Values estimated by a neural network

AgScGeSe3 [R3m] (temperature: 300) was studied in ML-r2SCAN meta-GGA, where its mean lattice thermal conductivity with one isotope of each element at 300 K by the Boltzmann equation in r2SCAN equals 0.85 W/(m K).